## GaTi₂SiN₅ [P2₁/m]
ML-HSE06 results
estimated energy band gap: 1.61 eV

## BaMnBr₄ [I4₁/amd]
ML-HSE06 results
estimated energy band gap: 5.08 eV

## Co₂Pd [Pnma]
ML-HSE06 results
estimated energy band gap: 0.00 eV

## NbO2F [Imma]
ML-evGW0 results
estimated energy band gap: 4.29 eV